Within ML-r²SCAN, titanium in molybdenum at 800 K is found to have a free energy of grain boundary segregation of -0.1 eV. mercury in copper at 400 K was studied in ML-r²SCAN, where its free energy of grain boundary segregation equals -0.6 eV. Within ML-r²SCAN, ruthenium in titanium at 550 K is found to have a free energy of grain boundary segregation of -0.5 eV. Within ML-r²SCAN, bromine in silver at 600 K is found to have a free energy of grain boundary segregation of -0.5 eV. Within ML-r²SCAN, indium in silver at 800 K is found to have a free energy of grain boundary segregation of -0.1 eV. carbon in palladium at 400 K was studied in ML-r²SCAN, where its free energy of grain boundary segregation equals -0.3 eV. Y in Cu at 650 K was studied in ML-r²SCAN, where its free energy of grain boundary segregation equals -1.4 eV. Si in Co at 500 K was studied in ML-r²SCAN, where its free energy of grain boundary segregation equals -0.3 eV.